Estimates for ideal, clean interfaces

With ML-r2SCAN+rVV10, we obtain for a film of cubic ScRh₃ (111) on cubic ZrMo₂ (111) a work of interfacial separation of 5.11 J/m^2.
Calculations on a film of cubic LiBr (100) on rhombohedral Sr₃V₂O₈ (011̄2) with ML-r2SCAN+rVV10 yield a work of interfacial separation of 0.68 J/m^2.
With ML-r2SCAN+rVV10, we obtain for Pm-3m PaIr3(100) on F-43m NiMnSb(110) a work of interfacial separation of 3.95 J/m^2.
With ML-r2SCAN+rVV10, we obtain for a film of hexagonal SrAgP (101̄2) on trigonal HfSe₂ (0001) a work of interfacial separation of 0.69 J/m^2.
Calculations on a film of rhombohedral Ti₈C₅ (0001) on hexagonal Ta₂AlC (0001) with ML-r2SCAN+rVV10 yield a work of interfacial separation of 6.31 J/m^2.
Calculations on a film of cubic PbS (110) on hexagonal BeO (112̄0) with ML-r2SCAN+rVV10 yield a work of interfacial separation of 0.38 J/m^2.
With ML-r2SCAN+rVV10, we obtain for CaMoO₄ (001) (scheelite structure) with an Os (0001) overlayer (remark: this method failed a lab check: a work of adhesion's change between two substrates) a work of separation (WoS) of 0.95 J/m^2.
Calculations on a film of orthorhombic V₂C (110) on cubic MgCu₂ (100) with ML-r2SCAN+rVV10 yield a work of interfacial separation of 3.67 J/m^2.
Calculations on a film of orthorhombic Nb₃B₄ (101) on cubic Ag (110) with ML-r2SCAN+rVV10 yield a work of interfacial separation of 2.52 J/m^2.
With ML-r2SCAN+rVV10, we obtain for Cr(110) on MoB2(01−12) (rhombohedral MoB2 structure) (remark: this method has passed no lab check, and failed one on pairs that react) a work of separation (WoS) of 4.1 J/m^2.
With ML-r2SCAN+rVV10, we obtain for a film of rhombohedral NaYS₂ (101̄4) on tetragonal Ba₂SnO₄ (001) a work of interfacial separation of 1.19 J/m^2.
With ML-r2SCAN+rVV10, we obtain for a film of trigonal BaMg₂Bi₂ (0001) on tetragonal AgLaOS (102) a work of interfacial separation of 1.07 J/m^2.
Calculations on a film of cubic Co (111) on tetragonal Y₂BiO₂ (101) with ML-r2SCAN+rVV10 yield a work of interfacial separation of 1.62 J/m^2.
Calculations on ZnO (112̄0) (wurtzite structure) with a La (111) overlayer with ML-r2SCAN+rVV10 (remark: this method failed a lab check: a work of adhesion's change between two substrates) yield a work of separation (WoS) of 2.28 J/m^2.
Calculations on a film of hexagonal Re (101̄0) on orthorhombic Ta₅B₆ (111) with ML-r2SCAN+rVV10 yield a work of interfacial separation of 4.91 J/m^2.
Calculations on a film of hexagonal C (0001) on orthorhombic Ag₂GeS₃ (100) with ML-r2SCAN+rVV10 (remark: this method failed a lab check: work of separation) yield a work of interfacial separation of 0.29 J/m^2.
Calculations on a film of cubic ThRh₃ (100) on tetragonal MnPd (001) with ML-r2SCAN+rVV10 yield a work of interfacial separation of 5.7 J/m^2.
With ML-r2SCAN+rVV10, we obtain for a film of orthorhombic V₃B₄ (001) on tetragonal ScPO₄ (110) (remark: this method failed a lab check: work of separation) a work of interfacial separation of 1.48 J/m^2.
With ML-r2SCAN+rVV10, we obtain for Pm-3m TbMg(100) on I4/mmm Sr3Ti2O7(001) (remark: this method failed a lab check: work of separation) a work of interfacial separation of 2.34 J/m^2.
Calculations on a film of rhombohedral LaCuO₃ (112̄0) on tetragonal HfSiO₄ (101) with ML-r2SCAN+rVV10 (remark: this method failed a lab check: work of separation) yield a work of interfacial separation of 1.41 J/m^2.
Calculations on I-4 ZnGa2Te4(001) on Pnma GeS(100) with ML-r2SCAN+rVV10 yield a work of interfacial separation of 0.41 J/m^2.
Calculations on Pnma Ca3SiO(001) on F-43m ScPtSb(100) with ML-r2SCAN+rVV10 yield a work of interfacial separation of 1.27 J/m^2.
Calculations on Pd(001) on CaTiO3(100) (orthorhombic perovskite structure) with ML-r2SCAN+rVV10 (remark: this method failed a lab check: a work of adhesion's change between two substrates) yield a work of separation (WoS) of 1.09 J/m^2.
Calculations on TiAl(101) on SrMoO3(110) (cubic perovskite structure) with ML-r2SCAN+rVV10 (remark: this method has passed no lab check, and failed one on pairs that react) yield a work of separation (WoS) of 2.78 J/m^2.
With ML-r2SCAN+rVV10, we obtain for a film of cubic ScPt (110) on rhombohedral KErTe₂ (101̄1) (remark: this method failed a lab check: work of separation) a work of interfacial separation of 0.81 J/m^2.
Calculations on Pt3Sn(111) on CaCO3(10−14) (calcite structure) with ML-r2SCAN+rVV10 (remark: this method failed a lab check: a work of adhesion's change between two substrates) yield a work of separation (WoS) of 0.66 J/m^2.
With ML-r2SCAN+rVV10, we obtain for a film of hexagonal TaS₂ (0001) on cubic Th (100) a work of interfacial separation of 2.46 J/m^2.
With ML-r2SCAN+rVV10, we obtain for a film of orthorhombic SrSnO₃ (010) on cubic BaZrO₃ (100) a work of interfacial separation of 3.05 J/m^2.
With ML-r2SCAN+rVV10, we obtain for a film of tetragonal CdAs₂ (100) on hexagonal CdS (0001)A a work of interfacial separation of 0.59 J/m^2.
With ML-r2SCAN+rVV10, we obtain for a film of TiSi₂ (001) (Fddd) on cubic Ti₃AlN (100) a work of interfacial separation of 3.41 J/m^2.
With ML-r2SCAN+rVV10, we obtain for a film of tetragonal TiAlN₂ (110) [rock salt (100)] on cubic PbS (111) (remark: this method failed a lab check: work of separation) a work of interfacial separation of 0.56 J/m^2.
Calculations on a film of rhombohedral RbYS₂ (0001) on tetragonal K₂PdCl₄ (100) with ML-r2SCAN+rVV10 yield a work of interfacial separation of 0.67 J/m^2.